Machine-learning estimates, not calculations

crystal	space group	case	functional	binding energy (positive if they attract) (v_Hf(-1) + v_Hf(-1) → v_Hf–v_Hf(-2)) [eV]
HfO2	Pca21	vacancy of Hf next to a vacancy of Hf	ML-predicted HSE06	1.39